{"compound": "amorphous SiO2/HfO2 with an oxide layer of 50% Ga and 50% Th", "method": "ML-DFT (r2SCAN)", "remark": "a learned potential made the glass; this method failed a lab check; the HfO2 is largely crystalline", "threshold voltage shift ΔV_th [V]": -0.144}
{"compound": "UCoSi", "space_group": "Pnma", "system": "(001) surface", "method": "ML-DFT (r2SCAN)", "workfunction [eV]": 3.31}
{"compound": "Be(0001) on Mg-ended KMgF3(001) (cubic perovskite structure)", "method": "ML-r2SCAN+rVV10", "remark": "this method failed a lab check", "interfacial work of separation [J/m²]": 0.32}
{"compound": "melt-quenched amorphous Y₁₇.₆Si₁₆.₅La₂.₆O₆₃.₃", "method": "ML-hybrid DFT (HSE06)", "remark": "a learned potential made the glass", "estimated energy gap including band tails [eV]": 5.66}
{"compound": "AgZn on SiGe(001)", "method": "ML-DFT (r2SCAN)", "interface energy per unit area [J/m²]": 0.86}
{"compound": "(112̄6) Mo₂VTi₂ surface", "space_group": "R3̄m", "method": "ML-DFT (PBEsol)", "workfunction [eV]": 3.78}
{"compound": "amorphous Hf64H36 at 1.707 g/cm³", "method": "ML-r2SCAN+rVV10", "remark": "a learned potential made the glass", "energy of formation from the elements [eV/atom]": -0.34}
{"compound": "Cd₀.₆₂₅Mg₀.₃₇₅Te–Cd₀.₅Mg₀.₅Te heterointerface, strained to CdTe (001)", "method": "ML-HSE06+SOC", "remark": "this method failed a lab check", "CBO (Cd₀.₅Mg₀.₅Te − Cd₀.₆₂₅Mg₀.₃₇₅Te) [eV]": 0.13}
{"compound": "monolayer BiOBr on Sb(01-12)", "method": "ML-r2SCAN+rVV10 with HSE06 band edges", "remark": "this method failed a lab check", "electron barrier height [eV]": -0.29}
{"compound": "RuB2 on AlP(001)", "method": "ML-DFT (r2SCAN)", "interface energy per unit area [J/m²]": 1.56}
{"compound": "amorphous Sb21Si6Se67S6", "method": "ML-r2SCAN+rVV10", "remark": "a learned potential made the glass", "energy of formation from the elements [eV/atom]": -0.13}
{"compound": "AgIn₅TeS₄", "space_group": "I2₁2₁2₁", "method": "ML-r2SCAN and r2SCAN+rVV10", "high-frequency dielectric constant": 8.7}